Estimated by a model fitted to DFT

* TiO2 [P42/mnm], Mo migration by the interstitial mechanism, rutile, charge +3: ML-estimated HSE06 migration energy 1.82 eV
* La2O3 [P-3m1], C migration by the vacancy mechanism, hexagonal, on La's site, paired with a vacancy of La, charge -2: surrogate r2SCAN migration enthalpy 2.02 eV